Task: estimate the ML-r2SCAN result for N1 V1 Y2 Zn1 (P4/mmm).
Answer: lowest free-carrier plasma energy 2.1 eV

Q: What does ML-r2SCAN give for Ag3 Ba2 O6 Pb1 (C2/m)?
A: The density of states at the Fermi level is 0.30 per eV per atom.